These calculated values have been blurred a little, so none is exact.

Result for the interface of Ge on Si0.25Ge0.75(001) (remark: the alloy is an ordered stand-in), approximate HSE06 level, valence band offset (Ge less Si0.25Ge0.75): 0.10 eV.
The short answer is that the approximate r²SCAN vacancy formation energy for diffusion of ruthenium-site titanium via ruthenium vacancies in hcp Ru (P63/mmc, no. 194) is 3.11 eV.
This section concerns Fe_Ga or Fe_In at the In0.5Ga0.5As/InP(001) interface (1.43×10¹⁴ per cm²), whose energy relative to the main interface site (in place of In, in the interior of InP) in approximate HSE06 is 0.02 eV.
The binding energy (positive if they attract) (between neutral defects) that approximate HSE06 assigns to the H_i-Ga_Hf complex in ordered Hf0.5Zr0.5O2 (Pc, no. 7, an ordered alloy) is 5.32 eV.
Question: For a Σ13(320) grain boundary in Rh with S in hole 1 and P for its roomy atom and P for its tight atom, what is the segregation energy per defect in approximate r2SCAN (Ansatz, on a learned potential's structure, mesh ang: 32)? Answer: -1.33 eV.
Our approximate r²SCAN estimate of the energy relative to the main interface site (in place of Si, in the first atomic layer of Si) for a substitutional Te impurity (Ge or Si site) at the Ge-on-Si(111) interface (1.95×10¹⁴ per cm²) is 0.03 eV.
This section concerns the C_i-Ga_Si complex in diamond cubic Si, whose binding energy (positive if they attract) (between neutral defects) in approximate HSE06 is about 1.0 eV.
As for Mg on Hf's site next to interstitial H in HfZrO4 (Pc, an ordered alloy) (remark: the host may rearrange around Mg_Hf–H_i(+1)), the transition level above valence band (+1/-1) with approximate HSE06 comes out at about 1.22 eV.
According to approximate r2SCAN+rVV10 with HSE06 band edges, the hole barrier for a hexagonal PdTe (10-10) contact to tetragonal CuBS2 (110) (remark: this method failed a lab check: a barrier's change between two metals on one substrate) equals 1.3 eV.
